| crystal | space group | functional | V/N [Å³ per atom] |
|---|---|---|---|
| Zn2Ni3In | P63/mmc | ML-r2SCAN | 13.5 |
| Zn2O(CN2) | R-3m | ML-r²SCAN+rVV10 | 11.1 |
| Mg2AsH | Pnma | ML-HSE06 | 16.7 |
| SrNi4B | Imma | ML-r2SCAN | 13.0 |
| RbBa2Zn3BrCl10 | P21 | ML-r²SCAN+rVV10 | 28.2 |
| MoAu3P5 | P21/c | ML-r²SCAN+rVV10 | 17.7 |
| K3NbS4 | Pnma | ML-r²SCAN+rVV10 | 28.3 |
| Ba4Sb2O9 | P21/c | ML-r2SCAN | 16.8 |